| Formula | Space group | Case | Method | Remark | Result |
|---|---|---|---|---|---|
| Rb4(SeS)(CO3) | P3m1 | - | ML-r2SCAN meta-GGA | - | incompressibility 17.1 GPa |
| MgBaPH | #166 | - | ML-r2SCAN meta-GGA | - | CBM effective mass 0.51 m0 |
| Cu (001) in contact with ScN (001) (rock salt type) | - | - | ML-r2SCAN+rVV10 with HSE06 band edges | - | electron injection barrier -0.18 eV |
| HfTbO3F(103) surface | #87 | - | ML-r2SCAN meta-GGA | - | surface energy per unit area 0.95 J/m2 |
| Pu3ScRb4S8(13-41) surface | #166 | - | ML-r2SCAN+rVV10 | - | surface energy per unit area 0.59 J/m2 |
| 2L-Al2Ge2O5(OH)4 (SG 1) | - | - | ML-r2SCAN+rVV10 | this method failed a lab check | work of adhesion 0.402 J/m2 |
| Au alloyed with Ti (T = 800 K) | - | - | ML-r2SCAN meta-GGA | - | free energy of grain boundary segregation -0.12 eV |
| V2H/diamond (100) Schottky contact | - | - | ML-r2SCAN meta-GGA | - | specific interfacial energy 3.05 J/m2 |
| MgZn2GeTe4 | #121 | - | ML-r2SCAN and r2SCAN+rVV10 | - | static dielectric constant ε0 14.0 |
| NiGe2O5 | P1 | - | ML-r2SCAN+U and HSE06 | - | static dielectric constant ε0 7.9 |
| P4/nmm Ba2OTe(001) on P2/c GdTaO4(001) | - | - | ML-r2SCAN+rVV10 with HSE06 band edges | 4f levels left out | band offset VBM(Ba2OTe) − VBM(GdTaO4) 3.28 eV |
| Nb4N5/Si (100) Schottky contact, with Pt segregated at the interface | - | - | ML-r2SCAN meta-GGA | - | specific interfacial energy 1.08 J/m2 |
| Fm-3m Xe(110) on P6/mmm CoSn(0001) | - | - | ML-r2SCAN+rVV10 | this method failed a lab check | interfacial work of separation 0.18 J/m2 |
| amorphous Sb25Si16Se59 | - | - | ML-r2SCAN+D3 | a learned potential made the glass | predicted electronic band gap ignoring tail states 1.80 eV |
| 1L-PtTe2 in contact with Nb (110) | - | - | ML-r2SCAN+rVV10 with HSE06 band edges | this method failed a lab check | electron injection barrier 1.03 eV |
| Co3Te2S4 | P3m1 | - | ML-HSE06 hybrid DFT | - | predicted energy gap 0.00 eV |
| amorphous gallium-germanium-antimony (3 at.% Ga, 19 at.% Ge and 78 at.% Sb) | - | - | ML-HSE06 hybrid DFT | a learned potential made the glass | predicted electronic band gap ignoring tail states 1.26 eV |
| MgGa2 on InAlAs2(001) | - | - | ML-r2SCAN meta-GGA | - | specific interfacial energy 0.27 J/m2 |
| VMnMg6O8 | #123 | - | ML-HSE06 hybrid DFT | - | ε∞ 3.47 |
| CaNbSbAs | P63mc | - | ML-r2SCAN meta-GGA | - | incompressibility 76 GPa |
| PbSn3Sr3BaO8 | #4 | - | ML-r2SCAN meta-GGA | - | r2SCAN high-frequency relative permittivity 4.92 |
| SnIr2Zn3Ca2 | #8 | - | ML-r2SCAN meta-GGA | - | plasma frequency 3.97 eV |
| LaCu2Ga2 | C2/m | (40-1) surface | ML-r2SCAN+rVV10 | - | vacuum work function 3.73 eV |
| MnZn2F8 | #12 | - | ML-HSE06 hybrid DFT | - | predicted energy gap 4.15 eV |